ML estimates for possibly hypothetical materials (not simulated directly):

[ML-r2SCAN] Ga2Ir2Ca in Fddd, No. 70: room-temperature resistivity = 61 μΩ·cm
[ML-PBEsol] FeCu2Ir6 in Amm2: room-temperature resistivity = 40.8 μΩ·cm
[ML-r2SCAN] TaWTe4 in Pmn21: room-temperature resistivity = 104 μΩ·cm
[ML-PBEsol + SOC] SrCa2Pd8Pt in R-3m: room-temperature resistivity = 47 μΩ·cm
[ML-PBEsol] Ni3V in Pm-3m: room-temperature resistivity = 21.9 μΩ·cm
[ML-r2SCAN] AlGa2SrGe in Imm2, No. 44: room-temperature resistivity = 26.3 μΩ·cm
[ML-r2SCAN] SnCu2Ca2 in Cmmm, No. 65: room-temperature resistivity = 17.8 μΩ·cm
[ML-r2SCAN] BaCaCd2Ga2 in P21/c: room-temperature resistivity = 78 μΩ·cm
[ML-r2SCAN] Nb2Ba3O7 in I4/mmm, No. 139: room-temperature resistivity = 20.9 μΩ·cm
[ML-r2SCAN] Ni2TiSi in Pmmn, No. 59: room-temperature resistivity = 50 μΩ·cm
[ML-PBEsol] Pt2IrLa4 in C2/m, No. 12: room-temperature resistivity = 50 μΩ·cm
[ML-PBEsol + SOC] Ti2La3N6 in I4/mmm, No. 139: room-temperature resistivity = 81 μΩ·cm
[ML-PBEsol + SOC] Ti5N6 in Pmc21: room-temperature resistivity = 82 μΩ·cm
[ML-r2SCAN] Sc2In2Te8Pd5 in P4/mmm: room-temperature resistivity = 92 μΩ·cm
[ML-r2SCAN] Sc2Mg3Ni2 in P4/mnc: room-temperature resistivity = 26.6 μΩ·cm
[ML-PBEsol + SOC] Mn4CoCuS8 in F-43m, No. 216: room-temperature resistivity = 79 μΩ·cm
[ML-r2SCAN] IrAs7 in Fm-3m, No. 225: room-temperature resistivity = 29.0 μΩ·cm
[ML-r2SCAN] Ag2Hf8CN2 in Immm, No. 71: room-temperature resistivity = 70 μΩ·cm
[ML-r2SCAN] Th6AsS4 in C2/m, No. 12: room-temperature resistivity = 53 μΩ·cm
[ML-PBEsol + SOC] Ru2Os3Ir in Pm-3m, No. 221: room-temperature resistivity = 8.0 μΩ·cm
[ML-r2SCAN] Pa3Mg3N10 in Pmmm, No. 47: room-temperature resistivity = 62 μΩ·cm
[ML-PBEsol] Mg5B2 in I4/mcm, No. 140: room-temperature resistivity = 13.3 μΩ·cm
[ML-r2SCAN] Zn3LaY3Si2 in P-62m, No. 189: room-temperature resistivity = 103 μΩ·cm
[ML-PBEsol + SOC] Zn5Ni4Ta in P4/mmm, No. 123: room-temperature resistivity = 13.0 μΩ·cm